# Output of a DFT surrogate for known or invented materials

Within ML-DFT (r2SCAN), crystalline AgCd on an Al2O3 substrate (remark: a learned potential made the glass; this method failed a lab check) is found to have an effective work function of 4.18 eV.